{"compound": "Rb3InGaSi4Te4Au3", "space_group": "I222", "method": "ML-r²SCAN", "clamped-ion dielectric permittivity ε(∞)": 8.4}
{"compound": "MnFeP4O12", "space_group": "C2/c", "method": "ML-HSE", "clamped-ion dielectric permittivity ε(∞)": 2.59}
{"compound": "mercury sulfide (Hg2S)", "space_group": "P43212", "method": "ML-r²SCAN", "clamped-ion dielectric permittivity ε(∞)": 10.5}
{"compound": "CaBr2O6", "space_group": "Cc", "method": "ML-HSE", "clamped-ion dielectric permittivity ε(∞)": 2.74}
{"compound": "BaPdS", "space_group": "P-421c", "method": "ML-HSE06, on the structure from r2SCAN+rVV10", "electronic contribution to the relative permittivity at the HSE06 level": 7.87}
{"compound": "V3YPO11", "space_group": "P-1", "method": "ML-r2SCANh", "clamped-ion dielectric permittivity ε(∞)": 3.96}
{"compound": "Zn2(C2O4)Cl2·2H2O", "space_group": "C2/m", "method": "ML-r²SCAN", "clamped-ion dielectric permittivity ε(∞)": 2.72}
{"compound": "TiZnCu2Se3O", "space_group": "Cm", "method": "ML-HSE", "clamped-ion dielectric permittivity ε(∞)": 7.46}
{"compound": "Hf4Sr3Ba2SO12", "space_group": "P63/mmc", "method": "ML-r2SCAN and HSE06", "clamped-ion dielectric permittivity ε(∞)": 3.95}
{"compound": "rubidium nickel selenide (Rb2NiSe3)", "space_group": "P21/m", "method": "ML-r2SCAN and PBEsol+U", "clamped-ion dielectric permittivity ε(∞)": 7.81}
{"compound": "potassium gadolinium holmium selenide (K3GdHo2Se6)", "space_group": "R-3m", "method": "ML-r2SCAN+rVV10 and PBEsol", "clamped-ion dielectric permittivity ε(∞)": 5.67}
{"compound": "AgFe3W2O14H6", "space_group": "R-3m", "method": "ML-r2SCAN+U and HSE06", "clamped-ion dielectric permittivity ε(∞)": 3.79}
{"compound": "In5As3S3", "space_group": "Cm", "method": "ML-r2SCAN and r2SCAN+rVV10", "clamped-ion dielectric permittivity ε(∞)": 8.2}
{"compound": "Rb2PaTaO6", "space_group": "Imma", "method": "ML-r²SCAN", "electronic part of the relative permittivity at the r²SCAN level": 4.20}
{"compound": "Ir2SrAs2O7", "space_group": "R32", "method": "ML-r²SCAN", "clamped-ion dielectric permittivity ε(∞)": 4.58}
{"compound": "CuCr2PaO8", "space_group": "I-4m2", "method": "ML-r2SCAN+U and HSE06", "clamped-ion dielectric permittivity ε(∞)": 5.89}
{"compound": "GeAs2Se4O16", "space_group": "P4", "method": "ML-HSE", "clamped-ion dielectric permittivity ε(∞)": 3.33}
{"compound": "TiTe3O8", "space_group": "Ia-3", "method": "ML-HSE", "clamped-ion dielectric permittivity ε(∞)": 4.81}
{"compound": "colquiriite-type AlSrLiF6", "method": "ML-r²SCAN", "clamped-ion dielectric permittivity ε(∞)": 1.95}
{"compound": "La5Mo2O12", "space_group": "Pmn21", "method": "ML-HSE", "clamped-ion dielectric permittivity ε(∞)": 4.52}
{"compound": "TiScLaBaO6", "space_group": "P-1", "method": "ML-r²SCAN", "clamped-ion dielectric permittivity ε(∞)": 5.07}
{"compound": "calcium beryllium aluminum oxide (Ca3BeAl8O16)", "space_group": "P63mc", "method": "ML-r²SCAN", "electronic part of the relative permittivity at the r²SCAN level": 3.04}
{"compound": "TiSnWO7", "space_group": "Cm", "method": "ML-r2SCAN and r2SCAN+rVV10", "clamped-ion dielectric permittivity ε(∞)": 4.93}
{"compound": "lithium tungsten oxide (LiWO3)", "space_group": "P-1", "method": "ML-r²SCAN", "clamped-ion dielectric permittivity ε(∞)": 4.95}
{"compound": "Sr2SiO5", "space_group": "Imm2", "method": "ML-r²SCAN", "clamped-ion dielectric permittivity ε(∞)": 2.76}
{"compound": "Sr4Ca2Y6Se10S5", "space_group": "Pbam", "method": "ML-HSE", "clamped-ion dielectric permittivity ε(∞)": 5.53}
{"compound": "Rb2MoO4", "space_group": "P4/mnc", "method": "ML-r²SCAN", "electronic part of the relative permittivity at the r²SCAN level": 2.60}
{"compound": "indium fluoride (InF3)", "space_group": "P6322", "method": "ML-r²SCAN", "electronic part of the relative permittivity at the r²SCAN level": 2.23}
{"compound": "Ba2GeTe2Se2", "space_group": "P21/m", "method": "ML-HSEsol", "clamped-ion dielectric permittivity ε(∞)": 6.13}
{"compound": "Zr4AlGaSb2Pd4", "space_group": "I-4", "method": "ML-HSE", "clamped-ion dielectric permittivity ε(∞)": 17.9}
{"compound": "silver magnesium ruthenium oxide (AgMgRuO4)", "space_group": "P63/mmc", "method": "ML-r²SCAN", "electronic part of the relative permittivity at the r²SCAN level": 8.2}
{"compound": "strontium calcium manganese arsenide (SrCaMnAs2)", "space_group": "Cmc21", "method": "ML-r2SCAN and r2SCAN+rVV10", "clamped-ion dielectric permittivity ε(∞)": 8.5}